Compound & Space group & Case & Method & Remark & Result \\
\hline
cubic AlP(110)/cubic ZnGa$_{2}$O$_{4}$(100) interface & - & - & ML-r2SCAN+rVV10 with HSE06 band edges & - & valence offset (film less substrate) 2.65 eV \\
Mo$_{3}$Ga deposited on a-SiO$_{2}$ & - & - & ML-r²SCAN & a learned potential made the glass & unrelaxed work of separation 0.64 J/m² \\
As$_{3}$PW$_{4}$O$_{22}$ & C2/c & - & ML-r2SCAN+rVV10 & without LO-TO splitting & top optical phonon 1138 cm-1 \\
tetragonal Be2ZnHgTe4 & I-42m, #121 & temperature: 300 & ML-r²SCAN & - & mean lattice thermal conductivity with one isotope of each element at 300 K by the Boltzmann equation in r2SCAN 4.7 W/(m K) \\
(110) Sm$_{7}$Ho$_{4}$Ac surface & P$\bar{1}$ & - & ML-r²SCAN & - & work function 2.92 eV \\
Ba$_{3}$Ti deposited on a-SiO$_{2}$ & - & - & ML-r²SCAN & a learned potential made the glass; this method failed a lab check & effective work function 2.82 eV \\
monolayer MoSi2N4 on NiAl(110) & - & - & ML-r2SCAN+rVV10 with HSE06 band edges & this method failed a lab check & electron barrier 1.02 eV \\
(001) Sc$_{6}$MnRh$_{5}$ surface & I4/mmm & - & ML-r²SCAN & - & work function 3.41 eV \\
bilayer Nb5P2Te4 & - & - & ML-r2SCAN+rVV10 & this method failed a lab check & work of separation 0.386 J/m² \\
amorphous Si$_{0.62}$Sb$_{0.15}$Ge$_{0.14}$S$_{0.09}$ & - & - & ML-r2SCAN+rVV10 & a learned potential made the glass & Young's modulus 76 GPa \\
a-Ti$_{0.8}$P$_{0.2}$O$_{2.1}$ in contact with InGaSb$_{2}$ & - & - & ML-r2SCAN with hybrid band edges & a learned potential made the glass; this method failed a lab check & electron barrier 1.67 eV \\
monoclinic As$_{2}$Te$_{3}$(001)/B3 BeTe(100) interface & - & - & ML-r2SCAN+rVV10 with HSE06 band edges & - & valence offset (film less substrate) -0.15 eV \\
(110) TaCd$_{2}$Si$_{3}$Hg$_{3}$N$_{9}$ surface & I$\bar{4}$2d & - & ML-r2SCAN+rVV10 & - & ionization energy 5.40 eV \\
Ba$_{3}$In$_{2}$(VO$_{4}$)$_{4}$ & P$\bar{1}$ & - & ML-HSE & - & electronic permittivity 3.50 \\
(001) Al$_{3}$ZnNi$_{3}$Ge surface & P4/mmm & - & ML-r2SCAN+rVV10 & - & surface energy 0.74 J/m2 \\
(011) Hf$_{24}$P$_{8}$F surface & P2 & - & ML-r2SCAN+rVV10 & - & work function 3.72 eV \\